Machine-learning estimates for possibly hypothetical materials (not first-principles results).

Lu3Zr/a-Al2O3; ML-DFT-r2SCAN (remark: a learned potential made the glass); unrelaxed W_sep: 4.23 J m-2
amorphous 87.6TeO2–12.4Ta2O5 (mol%); ML-r2SCAN with HSE06's shift (remark: a learned potential made the glass; this method failed a lab check); predicted Tauc band gap: 3.66 eV
rhombohedral RbLuO2(0001) with a cubic Cu3Au(100) overlayer; ML-r2SCAN+rVV10 (remark: this method failed a lab check); ideal work of separation: 0.48 J m-2
LiMg2Al2PTe4 [P21/c], (011) surface, from the bulk band edges; ML-DFT-r2SCAN; valence band maximum below the vacuum level: 5.64 eV
ThSc5NiMo2Pd [I4mm]; ML-r2SCAN, quasi-harmonic to first order; average linear CTE at room temperature (r2SCAN): 9.7 10⁻⁶/K
Ca26ThY27Se9(11-20) surface [P3m1]; ML-DFT-r2SCAN; work function: 2.86 eV
monolayer antimonene on Pb(111); ML-r2SCAN+rVV10; unrelaxed work of adhesion: 0.42 J m-2
Si14Ge6B21As31 [R3m]; ML-DFT-r2SCAN (remark: without LO-TO splitting); highest phonon wavenumber at q = 0 (without LO–TO splitting): 746 cm⁻¹
La2WC2 [C2/c], (10-1) surface; ML-DFT-r2SCAN; work function: 2.61 eV
GaCuNbO6(100) surface [P4_2nm], from the bulk band edges; ML-DFT-r2SCAN; valence band maximum below the vacuum level: 7.44 eV
CaPtAl6(102) surface [P4/mmm]; ML-DFT-r2SCAN; work function: 4.19 eV
largely disordered Be3W on amorphous ZrO2 with 7 O/nm² between them; ML-DFT-r2SCAN (remark: a learned potential made the glass); unrelaxed W_sep: 3.13 J m-2